Machine-learning estimates, not calculations

We ran surrogate HSE06 on Al occupying one In site and Mo substituting for In on neighbouring sites in bixbyite In2O3 and found that its binding energy of the +3 complex is 0.2 eV.
When the Re_Hf-K_i pair in monoclinic HfO2 (P21/c) is calculated with ML-HSE06 (remark: shallow levels aren't counted), the transition level above valence band (0/-1) is 4.61 eV.
When the 0 state of the Mn_Ga-V_Ga pair in GaSb (F-43m) (zinc-blende) is calculated with ML-estimated HSE06, the migration barrier is 1.38 eV.
When the +2 state of Co_i in MgO (Fm-3m) (rock-salt) is calculated with estimated r2SCAN, the activation energy for migration is 0.59 eV.
We ran surrogate HSE06 on Hf substituting for Zn paired with a Te vacancy in zinc-blende ZnTe (remark: shallow levels aren't counted) and found that its CBM-referenced depth of ε(+4/+2) is 2.07 eV.
We ran ML-HSE06 on substitutional chlorine on the oxygen sublattice beside barium substituting for zirconium in monoclinic ZrO2 (P21/c) (remark: shallow levels aren't counted) and found that its ε(+4/+3) − E_V is 0.19 eV.
When I on S's site next to a vacancy of S in bulk 2H-WS2 is calculated with ML-predicted HSE06, the energy lowering upon pairing, I_S(+1) + v_S(0) → I_S–v_S(+1) is 0.22 eV.
We ran ML-predicted HSE06 on the nearest-neighbour pair of one Si atom in place of a host N atom and the C_B substitutional defect in BN (F-43m) and found that its charge-conserving binding energy for C_B(+1) + Si_N(+1) → C_B–Si_N(+2) is 0.38 eV.
We ran ML-estimated HSE06 on germanium migration by the interstitial mechanism in SnO (P4/nmm) (tetragonal, charge +2) and found that its energy barrier for diffusion (excluding formation) is 1.01 eV.
When the Al_Si-N_O pair in α-quartz SiO2 (P3221) is calculated with ML-estimated HSE06, the fixed-charge binding energy for Al_Si(0) + N_O(0) → Al_Si–N_O(0) is 1.55 eV.
When interstitial Mg atoms carrying total charge +2 in SiC (F-43m) (3C) is calculated with surrogate r2SCAN, the rate-limiting migration barrier is 2.55 eV.
We ran estimated r2SCAN on Ni interstitial [+2] in ZnS (F-43m) (zinc-blende) and found that its migration barrier is 0.75 eV.
When a complex of zinc substituting for yttrium and an oxygen atom at an interstitial site in bixbyite Y2O3 is calculated with surrogate HSE06, the E_B (neutral) is 0.9 eV.
We ran surrogate HSE06 on In on Al's site next to interstitial Ni in wurtzite AlN and found that its binding energy for In_Al(0) + Ni_i(-1) → In_Al–Ni_i(-1) is 0.35 eV.
When Zn on Ga's site next to interstitial vanadium (V, which isn't a vacancy) in zinc-blende GaAs (F-43m) is calculated with ML-predicted HSE06, the binding energy (positive if they attract) (Fermi level at the valence band's top) is 0.82 eV.
We ran ML-HSE06 on a complex of substitutional Na on the Zr sublattice and a N atom at an interstitial site in Hf0.5Zr0.5O2 in hafnia's polar orthorhombic form, with Hf and Zr in alternate (001) planes (remark: shallow levels aren't counted) and found that its energy of the -2/-4 transition above the valence band top is 3.26 eV.
When Sb at a site normally held by Ge adjacent to a single Sn atom replacing Ge in rutile GeO2 is calculated with ML-HSE06, the neutral complex dissociation energy is -0.05 eV.
When Cd occupying one Ge site with substitutional Sr on the Ge site as its nearest neighbour in zinc-blende SiGe (an ordered alloy) is calculated with ML-estimated HSE06, the binding energy with the Fermi level at the conduction band's bottom is -0.41 eV.
We ran ML-r2SCAN on interstitially diffusing Fe in the +2 charge state in Al2O3 (C2/m) (θ-phase) and found that its migration enthalpy is 0.57 eV.
When In on Hf's site next to Lu on Si's site in zircon-type HfSiO4 is calculated with surrogate HSE06 (remark: shallow levels aren't counted), the position of the -1/-2 level above the VBM is 1.66 eV.
We ran estimated HSE06 on a silicon atom occupying an arsenic site beside iodine replacing an arsenic atom in zinc-blende BAs and found that its E_B (neutral) is 1.84 eV.
We ran estimated HSE06 on a manganese atom occupying an indium site next to tin at a zinc site in crystalline InGaZnO4, with Ga and Zn ordered in rows (remark: shallow levels aren't counted) and found that its location of ε(+3/+2) above the valence band edge is 0.28 eV.
When P at a site normally held by Si adjacent to a single Co interstitial in diamond cubic Si (Fd-3m) is calculated with estimated HSE06 (remark: shallow levels aren't counted), the +2/+1 thermodynamic level (from VBM) is 0.6 eV.
We ran ML-estimated HSE06 on the Cl_C-Ga_C complex in cubic diamond (C) and found that its neutral binding energy is 5.21 eV.